Approximate values from a learned model for known or invented materials

With ML-r²SCAN+U shifted to the HSE06 gap, we obtain for KCo4(PO4)3 in C2 an onset of direct absorption at 10 per μm of 5.74 eV.
Calculations on Zr2CS in P63/mmc with ML-r2SCAN meta-GGA yield a mean sound speed of 4.96 km/s.
With ML-r²SCAN+rVV10, we obtain for TlY5Te8 in F-43m a highest phonon frequency of 198 cm-1.
With ML-r2SCAN meta-GGA, we obtain for Sc2CoAl3 in P63/mmc a reflectance (633 nm) of 56.0 %.
Calculations on Mg11Pb6SnSe6S12 in P1 with ML-HSEsol yield a volume of 24.8 Å³ per atom.
Calculations on Ca2AgIn8 in P6/mmm with ML-r2SCAN meta-GGA yield a hydrostatic bulk modulus of 45 GPa.
Calculations on Mg4B6O12Se in I-43m with ML-r2SCAN meta-GGA yield a hole polaron mass of 12.9 m_e.
Calculations on ordered Ba0.5Sr0.5CO3 in P321 with ML-r2SCAN meta-GGA yield an electron polaron mass of 2.64 m_e.